compound & space group & functional & ωp [eV] \\
\hline
Y5Rh4Pt & P4/mmm, #123 & ML-r2SCAN & 4.43 \\
Y5ScAu6 & Immm, #71 & ML-r2SCAN & 4.62 \\